Formula & Symmetry & Theory & εs \\
\hline
Sr3(BO3)P & #194 & ML-r2SCAN & 12 \\
Hf3SnO8 & P-43m & ML-r2SCAN & 32 \\
ZrIrZnAl & #216 & ML-PBEsol+U & 46 \\
CdSiAg2W3O9 & P-4m2 & ML-r2SCAN & 17 \\
C2H10F10O2Np2 & Cm & ML-r2SCAN+rVV10 and HSE06 & 7 \\
Sr2HfS4 & #61 & ML-HSE06+D3 & 22 \\
KMg(NH)(NH2) & #62 & ML-r2SCAN & 9 \\
BaSr2Ti4Zn2NiO14 & #4 & ML-r2SCAN & 46 \\
Ba3TiO5 & #4 & ML-r2SCAN & 19 \\
Sc2GaVO6 & R3 & ML-r2SCAN+U and HSE06 & 18 \\
Ba3EuGaTi3O12 & R3m & ML-PBEsol+U & 55 \\
Li2BeSnTeS3 & #8 & ML-r2SCAN+rVV10 & 8 \\
LiTlCe2S4 & #63 & ML-r2SCAN and r2SCAN+rVV10 & 18 \\
LiSrLaS3 & #62 & ML-r2SCAN+rVV10 & 14 \\
Ti2ZnCdS3O3 & P-1 & ML-r2SCAN and HSE06 & 22 \\
FeCrO(PO4) & #15 & ML-r2SCAN+U and HSE06 & 11 \\
ScNb3O6 & #193 & ML-HSE06 & 14 \\
KRbPdBrF5 & #2 & ML-r2SCAN & 6.0 \\
Ta3Co4IrO13 & #9 & ML-PBEsol+U & 28 \\
CaMg2Al6O12 & #174 & ML-HSE06 & 15 \\
Rb2ZnSi4Rh2O13 & #2 & ML-r2SCAN0 & 6.4 \\
DyTiO3F & #12 & ML-r2SCAN & 19 \\
KVO(TeO4) & #129 & ML-r2SCAN+U and HSE06 & 12 \\
TiSnO4 & #65 & ML-r2SCAN+U, with HSE06's ε∞ & 45 \\
C4H8ClNO2S & #14 & ML-r2SCAN+U, with PBEsol+U's ε∞ & 4.4 \\
SrNi2(PaO4)2 & #148 & ML-r2SCAN+U and HSE06 & 20 \\
Ti3Bi4Te3O18 & #15 & ML-r2SCAN & 48 \\
GePoO4 & #13 & ML-r2SCANh & 34 \\
SrPbF4 & Pnc2 & ML-r2SCAN+U and HSE06 & 16 \\
SrMgCdP2 & #11 & ML-r2SCAN and r2SCAN+rVV10 & 16 \\
InFeGe2O7 & C2/m & ML-r2SCAN+U and HSE06 & 11 \\
BeZn2P2 & #141 & ML-r2SCAN & 17 \\